Estimates from a network trained on simulations for real and hypothetical materials (not calculations):

With ML-r²SCAN+rVV10, we obtain for Ba<sub>5</sub>Sb<sub>2</sub>OGe (P4/mmm) a ΔE<sub>f</sub> of -1.52 eV atom⁻¹. Calculations on Ag16Ga7YB8S32 (I-4) with ML-r²SCANh yield a ΔE<sub>f</sub> of -0.55 eV atom⁻¹.